HfZrTi₂Sn₂C₂ [P6₃mc] / ML-r2SCAN / transverse speed of sound: 3.39 km/s
CaNiCuZn [R3m] / ML-r2SCAN / transverse speed of sound: 2.40 km/s
Co2Mn [P-3m1] / ML-r2SCAN / transverse speed of sound: 3.35 km/s
LaY₂Ge₄ [Pmmm] / ML-r2SCAN / transverse speed of sound: 2.63 km/s
Cr₃Fe₄SiIr₄ [P6̄m2] / ML-r2SCAN / transverse speed of sound: 2.82 km/s
NbTe₂Br₂ [C2/m] / ML-r2SCAN+rVV10 / transverse speed of sound: 1.53 km/s
Sc15Sb3Te15As2 [P21/m] / ML-r2SCAN / transverse speed of sound: 2.48 km/s
Mn6AlSi [P4/mmm] / ML-r2SCAN / transverse speed of sound: 3.70 km/s
silver gallium ditelluride [Pna2₁] / ML-r2SCAN+rVV10 / transverse speed of sound: 1.72 km/s
Mn7CuO8F8 [I4mm] / ML-r2SCAN+U / transverse speed of sound: 3.29 km/s
La₃BIr₈ [R3m] / ML-r2SCAN / transverse speed of sound: 2.07 km/s
Mg₄PtSi₂ [R3̄m] / ML-r2SCAN / transverse speed of sound: 2.79 km/s
Sr₂Pd₃Sn₅ [Ibam] / ML-r2SCAN / transverse speed of sound: 1.81 km/s
RuPt₃ [Pmmn] / ML-r2SCAN / transverse speed of sound: 2.09 km/s
Ba₅NiO₂ [I4/mmm] / ML-r2SCAN / transverse speed of sound: 1.45 km/s
Ti₃V₂B₆ [Cmmm] / ML-r2SCAN / transverse speed of sound: 6.56 km/s